Neural-network predictions for real and hypothetical materials (not first-principles results).

Within ML-r²SCAN+rVV10, indium oxide hydroxide (Pmn2<sub>1</sub>, No. 31) is found to have a mean lattice thermal conductivity with one isotope of each element at 300 K by the Boltzmann equation in r2SCAN of 19.0 W/(m K).